Estimates for ideal, clean interfaces

According to ML-predicted r2SCAN+rVV10, the LaZn5(10-10)/KSmS2(0001) interface (remark: this method failed a lab check: work of separation) has a work of separation W_sep of 0.38 J/m^2.